Rough figures, taken from calculations and perturbed at random

| Compound | Symmetry | System | Method | Complex binding energy (positive = bound) for V_O (q = -2) + V_O (q = -1) → (V_O-V_O) (q = -3) [eV] |
|---|---|---|---|---|
| monoclinic HfO2 | P21/c | oxygen divacancy (V_O–V_O) | approximate HSE06 hybrid DFT | 0.73 |